Estimated by a model fitted to DFT

1. F-43m GaAs(110)/I4_1/amd Mg2NF(001) interface: estimated r²SCAN+rVV10 ideal work of separation 0.5 J/m2
2. P4_2/mnm MnF2(110)/P-31m Li2ZrF6(10-10) interface: estimated r²SCAN+rVV10 ideal work of separation 0.49 J/m2